Rough figures, taken from calculations and perturbed at random.

For a vacancy–F defect pair (v_Hf–F_O) in zircon-type HfSiO4 (remark: the host may rearrange around F_O–v_Hf(+1)), the trap depth E_c − E_t (+/-) at the approximate HSE06 level of theory is 5.6 eV.
Based on approximate HSE06, the trap depth E_c − E_t (2+/+) for a Zr–Ca defect pair (Zr_Al–Ca_Al) in α-Al2O3 is estimated at about 8.23 eV.
For a vacancy–As defect pair (v_C–As_Si) in 4H-SiC, approximate HSE06 gives the trap depth E_c − E_t (2+/+) as about 2.2 eV.
Method: approximate HSE06; property: trap depth E_c − E_t (2+/+); structure: a vacancy–vacancy defect pair (v_O–v_Ge) in rutile GeO2 (remark: v_Ge–v_O(+2) can rearrange into a lower defect; the host may rearrange around v_Ge–v_O(+2); a lower state of v_Ge–v_O(+2) may be missing; the host may rearrange around v_Ge–v_O(+1); v_Ge–v_O can rearrange into a lower defect); value: 2.6 eV.
The predicted trap depth E_c − E_t (3+/2+) for Ge on Si's site next to Si on N's site in β-Si3N4 (P63/m) (remark: Ge_Si–Si_N can rearrange into a lower defect), using approximate HSE06, is about 4.8 eV.
